Estimates, from a fitted model

For each compound: ML-estimated formation enthalpy [eV/atom]; ML-estimated highest Raman-active frequency [cm⁻¹]
Cd₃Bi₃TaSe₃O₁₉, -1.36 850
Te₂V₂O₁₁ (P2₁/c), -1.62 980
Cd0.4Cu0.6PO5.5H4, -1.51 3200
PdSc₃ intermetallic, -0.54 240
Al₂Pd intermetallic, -0.65 300
Tl₃BBr₆, -0.83 610
AgO2, 0.08 730
N₇Cu₃ (P6₃mc), 0.65 2000
ZrAl₁.₁₅Ir₁.₈₅ intermetallic, -1.02 310
caesium tantalate (CsTaO₃), -2.87 640
thallium rubidium selenide (TlRbSe₂), -0.75 200
Ag₇SbSe₆, -0.17 220
strontium zirconium manganese silicide (Sr₂Zr₃Mn₃Si₇), -0.63 430
Na₂TeH₂O₅, -1.47 2100
silver selenide (AgSe₂), -0.08 230
Pt16Se7 (I-43m), -0.14 250